{"compound": "HgSb5O7F3", "space_group": "Cmc2_1", "method": "ML-DFT (r2SCAN)", "remark": "without LO-TO splitting", "highest zone-center phonon frequency [cm-1]": 753}
{"compound": "Zr3HfN", "space_group": "Cm", "method": "ML-DFT (r2SCAN)", "remark": "without LO-TO splitting", "highest zone-center phonon frequency [cm-1]": 495}
{"compound": "Cd4B2S6O25", "space_group": "P-3", "method": "ML-r2SCAN+U", "remark": "without LO-TO splitting", "highest zone-center phonon frequency [cm-1]": 1382}
{"compound": "In2CaSe4", "space_group": "P2_1/c", "method": "ML-r2SCANh", "remark": "without LO-TO splitting", "highest zone-center phonon frequency [cm-1]": 260}
{"compound": "InCrB2O6", "space_group": "R-3", "method": "ML-r2SCAN+rVV10", "remark": "without LO-TO splitting", "highest zone-center phonon frequency [cm-1]": 1243}
{"compound": "BaUTiO6", "space_group": "R3m", "method": "ML-DFT (r2SCAN)", "remark": "without LO-TO splitting", "highest zone-center phonon frequency [cm-1]": 798}
{"compound": "Ta2CdS4", "space_group": "Imm2", "method": "ML-DFT (r2SCAN)", "remark": "without LO-TO splitting", "highest zone-center phonon frequency [cm-1]": 408}
{"compound": "MgSr5O6", "space_group": "R3", "method": "ML-DFT (r2SCAN)", "remark": "without LO-TO splitting", "highest zone-center phonon frequency [cm-1]": 490}
{"compound": "Sm3YTa4O16", "space_group": "P2", "method": "ML-DFT (r2SCAN)", "remark": "without LO-TO splitting", "highest zone-center phonon frequency [cm-1]": 830}
{"compound": "CuCl2", "space_group": "C2/m", "method": "ML-r2SCAN+rVV10", "remark": "without LO-TO splitting", "highest zone-center phonon frequency [cm-1]": 317}
{"compound": "Ru4ZnCd", "space_group": "F222", "method": "ML-r2SCANh", "remark": "without LO-TO splitting", "highest zone-center phonon frequency [cm-1]": 293}
{"compound": "SrPtP2O8", "space_group": "C2/m", "method": "ML-DFT (r2SCAN)", "remark": "without LO-TO splitting", "highest zone-center phonon frequency [cm-1]": 1198}
{"compound": "Al8SbAs7", "space_group": "F-43m", "method": "ML-DFT (r2SCAN)", "remark": "without LO-TO splitting", "highest zone-center phonon frequency [cm-1]": 391}
{"compound": "pyrochlore Hf2Dy2O7", "method": "ML-r2SCAN0", "remark": "without LO-TO splitting", "highest zone-center phonon frequency [cm-1]": 825}
{"compound": "AgMn2O4", "space_group": "P4/ncc", "method": "ML-DFT (r2SCAN)", "remark": "without LO-TO splitting", "highest zone-center phonon frequency [cm-1]": 662}
{"compound": "NiRbI3", "space_group": "P6_3/mmc", "method": "ML-r2SCAN+U+rVV10", "remark": "without LO-TO splitting", "highest zone-center phonon frequency [cm-1]": 186}
{"compound": "CuSeO4", "space_group": "Cmcm", "method": "ML-r2SCAN+U", "remark": "without LO-TO splitting", "highest zone-center phonon frequency [cm-1]": 920}
{"compound": "Cu10ZrMg2Y2", "space_group": "Fd-3m", "method": "ML-DFT (r2SCAN)", "remark": "without LO-TO splitting", "highest zone-center phonon frequency [cm-1]": 282}
{"compound": "SnIn2S", "space_group": "I-42d", "method": "ML-r2SCAN+rVV10", "remark": "without LO-TO splitting", "highest zone-center phonon frequency [cm-1]": 246}
{"compound": "In3PtPd2V3Li2", "space_group": "Imm2", "method": "ML-HSEsol", "remark": "without LO-TO splitting", "highest zone-center phonon frequency [cm-1]": 400}
{"compound": "Au2NiO4", "space_group": "I4_1/a", "method": "ML-DFT (r2SCAN)", "remark": "without LO-TO splitting", "highest zone-center phonon frequency [cm-1]": 649}
{"compound": "C16H13Cl2P", "space_group": "P-1", "method": "ML-r2SCAN+rVV10", "remark": "without LO-TO splitting", "highest zone-center phonon frequency [cm-1]": 3080}
{"compound": "NaAuHfO3", "space_group": "Cm", "method": "ML-DFT (r2SCAN)", "remark": "without LO-TO splitting", "highest zone-center phonon frequency [cm-1]": 725}
{"compound": "K2Mn2C12O12·2H2O", "space_group": "P2_1/c", "method": "ML-r2SCAN+rVV10", "remark": "without LO-TO splitting", "highest zone-center phonon frequency [cm-1]": 3458}